* amorphous Mo71Te21Zr8: ML-r2SCAN (remark: a learned potential made the glass) material density 8.9 g/cc
* trigonal Cu5In6 [#164]: ML-r2SCAN, quasi-harmonic to first order average linear CTE at 300 K (r2SCAN) 20 ppm/°C